Within ML-r²SCAN+rVV10 with HSE06 band edges, the Ta2Se/1L ZrSe2 contact (remark: this method failed a lab check) is found to have an electron barrier of 0.21 eV.
Within ML-r²SCAN+rVV10 with HSE06 band edges, BiOCl(001) (P4/nmm) on an Y2O3(110) (Ia-3) substrate is found to have a valence offset (film less substrate) of -1.94 eV.
Within ML-r2SCAN meta-GGA, MgSiB3N5 (P-1, no. 2) is found to have an electronic permittivity by r2SCAN of 3.94.
amorphous Hf36Si28W19Te17 oxide was studied in ML-r2SCAN meta-GGA (remark: a learned potential made the glass), where its static dielectric constant equals 10.4.
Within ML-r²SCAN+rVV10, WSe2(0001) (P6_3/mmc) covered by CuInSe2(101) (I-42d) (remark: this method failed a lab check) is found to have a work of separation of 0.21 J/m².
MoS2(0001) (R3m) covered by Rb2O(111) (Fm-3m) was studied in ML-r²SCAN+rVV10 (remark: this method failed a lab check), where its work of separation equals 0.43 J/m².
Within ML-r²SCAN+rVV10, RaAu2SnS4 (I222, no. 23) (remark: without LO-TO splitting) is found to have a highest zone-center phonon of 344 cm-1.
Ti2NiSn2Rh2Au (P1, no. 1) was studied in ML-r2SCAN meta-GGA, where its estimated band gap equals 0.00 eV.
Within ML-r²SCAN+rVV10, amorphous Si61Mg18B12Al9 oxynitride with 50% N (remark: a learned potential made the glass) is found to have a density of 2.75 g/cm³.
Within ML-r²SCAN+rVV10, CsBiMgTe3 (P2_1/m, no. 11) is found to have an electron effective mass of 0.34 m_e.
The (301) surface of Pr2InPd2 (P4/mbm) was studied in ML-r2SCAN meta-GGA, where its work function equals 3.34 eV.
Within ML-r²SCAN+rVV10 with HSE06 band edges, a film of Al(111) on SrO(110) is found to have an electron barrier of 0.76 eV.
Within ML-r2SCAN meta-GGA, amorphous silicon zirconium oxynitride (Si0.94Zr0.06O0.428N1.048) (remark: a learned potential made the glass) is found to have a static dielectric constant of 8.1.
Within ML-r2SCAN meta-GGA, a (3 1 0)-oriented surface of Ni24Ag5 (I-43m, no. 217) is found to have a work function of 4.48 eV.
Within ML-RPBE, a (1 0 1)-oriented surface of YHf8Al3 (P4/mmm, no. 123) is found to have an adsorption energy of O by RPBE of -3.10 eV.
Within ML-r²SCAN+rVV10, a-Ga–Si–Se (24 at.% Ga, 48 at.% Si and 28 at.% Se) (remark: a learned potential made the glass) is found to have a density of 3.90 g/cm³.
a β-Ga1.75Al0.25O3/β-Ga2O3 heterostructure on β-AlGaO3(010) was studied in an ML model of a dielectric-dependent hybrid+SOC (remark: this method failed a lab check), where its hole barrier from the first layer into the second equals 0.04 eV.
Within ML-r2SCAN meta-GGA, a neutral nickel vacancy (VNi) in ScNi2Si2 (I4/mmm, no. 139) (Ni-rich limit) is found to have a formation energy of 1.57 eV.
amorphous Ga50Ge11S17Te22 was studied in an ML model of a learned potential, where its density equals 4.68 g/cm³.
Within ML-r2SCAN meta-GGA, a neutral tin vacancy (VSn) in Pb2Sn3 (P6_3/mmc, no. 194) (Sn-rich limit) is found to have a formation energy of 0.38 eV.
Within ML-r2SCAN meta-GGA, a-Si0.65Al0.21Mg0.14Ox (remark: a learned potential made the glass) is found to have a formation energy of -2.95 eV/atom.
Within ML-r²SCAN+rVV10, R32 Ni3Se2(10-11) on P-3m1 Ta2C(0001) (remark: this method failed a lab check) is found to have a work of separation of 3.37 J/m².
amorphous Ti81La10Nb9 oxide was studied in ML-r2SCAN meta-GGA (remark: a learned potential made the glass), where its static dielectric constant equals 31.2.
A (1 3 0)-oriented surface of Pt3Cu2Al2 (Ibam, no. 72) was studied in ML-r2SCAN meta-GGA, where its work function equals 4.80 eV.